Machine-learning estimates, not calculations

compound & theory & work per unit area to separate the interface into two free surfaces [J m⁻²] \\
\hline
P4/mmm MnPt(001) on I4/mcm Ta2Si(101) & ML-predicted r2SCAN+rVV10 & 4.03 \\